Estimates for ideal, clean interfaces

| Compound | Functional | Remark | Interface separation energy [J m-2] |
|---|---|---|---|
| hexagonal MoP (10-10) on orthorhombic MgSiN2 (010) | ML-predicted r²SCAN+rVV10 | this method failed a lab check: work of separation | 1.1 |
| hexagonal Nb3Se4 (11-20) on tetragonal Ba2ZrS4 (001) | ML-predicted r²SCAN+rVV10 | this method failed a lab check: work of separation | 0.5 |
| Fd-3m PrMg2(111) on I-42d MgSiAs2(100) | ML-predicted r²SCAN+rVV10 | this method failed a lab check: work of separation | 2.1 |
| rhombohedral InSe (0001) on rhombohedral NaYS2 (0001) | ML-predicted r²SCAN+rVV10 | - | 0.3 |
| cubic ErSb (100) on hexagonal Zr5Al3C (10-10) | ML-predicted r²SCAN+rVV10 | - | 1.8 |
| rhombohedral AgScO2 (01-12) on orthorhombic BaCl2 (100) | ML-predicted r²SCAN+rVV10 | - | 0.5 |
| Fddd TiSi2(111) on R-3m SrZrN2(10-14) | ML-predicted r²SCAN+rVV10 | this method failed a lab check: work of separation | 1.3 |
| Immm V3B4(001) on Pn-3m SiC2N4(100) | ML-predicted r²SCAN+rVV10 | this method failed a lab check: work of separation | 2.5 |